Output of a DFT surrogate for materials that may not exist:

Within ML-r²SCAN+rVV10, monoclinic Ac6Hf6Zr3Bi4Te8 [C2/m] is found to have a 12 component of the elastic stiffness tensor in Voigt notation of 48 GPa.